Estimates, from a fitted model

Columns: ML-estimated elastic constant c11 [GPa]; ML-estimated Debye temperature [kelvins]; ML-estimated volume per atom [Å³]; ML-estimated modulus of rigidity [GPa]; ML-estimated melting point T_m [K]
Cu3Ga2Si3O12 = 260 595 10.19 72 1636
FeI3 = 25 120 35.6 7.8 619
Cd2O = 110 205 17.17 21.9 1030
In2P2PtO10 = 170 393 12.56 45.8 1462
Cr2FeAg2O5 = 240 359 11.53 53 1685
AgCoTe2 = 100 199 21.6 23.4 1062
Tl3PS3 = 32 121 26.1 6.3 641
Ti0.1Mn0.9 (space group Im-3m) = 180 444 12.79 77 1540
Nb0.08Cr0.92 = 360 565 12.41 108 2001
Mn2.43Fe0.47Ca0.12Al1.98Ge0.1Si2.9O12 = 300 722 9.84 96 1680
Hf0.95Zr0.05 = 170 240 22.4 54 2324
Rb2HScI6 = 23 114 39.7 6.2 738
K2Rb3Cl5 = 38 187 34.0 8.3 923
TiMn (space group Im-3m) = 180 434 13.98 59 1680
In0.9Sc0.1N = 220 398 15.22 57 1718
Hf0.8Y0.2O1.909 (space group Fm-3m) = 380 460 11.98 98 2602
Ta0.2Mo0.8 = 430 409 15.93 121 2790
Sb2Te2.95Se0.05 = 72 164 31.9 18.1 860
Fe0.42Cu0.58 = 180 356 12.04 52 1240
LaAl2In4As6P = 100 271 25.6 31.0 1267
SmMn2 = 100 251 18.82 32.7 1318
Cs0.1Rb0.9 = 3.6 53.7 92.4 0.82 328
Ni0.97Sn0.03 = 260 444 11.13 79 1649
NbSV = 260 426 15.05 84 2013